K3Na15AgCl19 (P-1, No. 2); ML-r²SCAN+rVV10 (remark: without LO-TO splitting); highest zone-center phonon 237 cm⁻¹
Ti2InN (0001) (P63/mmc) contact on Mg4Ta2O9 (0001) (P-3c1); ML-r²SCAN+rVV10 with HSE06 band edges (remark: this method failed a lab check); electron barrier 1.22 eV
Fe2GeF8 (C2/m); ML-r²SCAN+rVV10; electron effective mass 10.7 electron masses
Gd5Pd2Bi(105) (I4/mcm, No. 140); ML-r²SCAN; surface energy 0.93 J/m²
Sr5YMg4Ga2Ir10 (R32, No. 155); ML-r²SCAN; plasma frequency 2.52 eV
Pnma NiSi(001) on P-3m1 MgBr2(0001); ML-r²SCAN+rVV10 with HSE06 band edges (remark: this method failed a lab check); electron barrier 1.61 eV
Sc3Ga (P63/mmc, No. 194); ML-r²SCAN; shear modulus 42.3 GPa
AgIn2AsTe2 (Cmc21, No. 36), at 300 K; ML-r²SCAN+rVV10; isotopically pure lattice thermal conductivity 1.59 W/(m K)